Machine-learning estimates, not calculations

ML-predicted r²SCAN+rVV10 predicts that manganese telluride (0001)/barium trisulfide (101) has a work of separation of 0.7 J m⁻². ML-predicted r²SCAN+rVV10 predicts that Pnma GeS(001) on Pnnm RuSb2(110) has a work of separation of 0.5 J m⁻². ML-predicted r²SCAN+rVV10 predicts that thorium(100)/dicobalt silicide (001) has a work of separation of 3.9 J m⁻². ML-predicted r²SCAN+rVV10 gives beryllium(0001)/rhodium silicide (100) a work of separation of 2.6 J m⁻². ML-predicted r²SCAN+rVV10 predicts that F-43m ZnS(111)A on P-3m1 ZrS2(0001) has a work of separation of 0.2 J m⁻². ML-predicted r²SCAN+rVV10 gives silicon(110)/MgSe₂(110) a work of separation of 1.7 J m⁻². ML-predicted r²SCAN+rVV10 predicts that hafnium triselenide (001)/K₂HgO₂(001) has a work of separation of 0.3 J m⁻². ML-predicted r²SCAN+rVV10 gives F-43m CdTe(100) on P42/mnm TiO2(100) a work of separation of 0.4 J m⁻². ML-predicted r²SCAN+rVV10 gives Pm-3m NbO(100) on Ccce AuSn4(010) a work of separation of 2.1 J m⁻². ML-predicted r²SCAN+rVV10 gives osmium(10-11)/zirconium nitride (100) a work of separation of 3.5 J m⁻². ML-predicted r²SCAN+rVV10 predicts that hexagonal cobalt(0001)/tantalum(100) has a work of separation of 4.3 J m⁻². ML-predicted r²SCAN+rVV10 predicts that PrMg(110)/cesium oxide (10-14) (remark: this method failed a lab check: work of separation) has a work of separation of 0.7 J m⁻².